Output of a DFT surrogate for possibly hypothetical materials

compound  space group  system  theory  result
SrGa8 (0001)  P-3m1, #164  -  ML-r²SCAN  E_surf 0.6 J/m2
CoNi2  Fd-3m  -  ML-r2SCAN, from the Fermi surface  average plasma frequency 6.5 eV
MgAl2SiO6  P2/c, #13  -  ML-r²SCAN  heat of formation -3.2 eV/atom
SeIr3  Pm-3m, #221  Ir–Se antisite pair, charge: 0  ML-r²SCAN  defect formation energy E_form of a closely spaced antisite pair 1.8 eV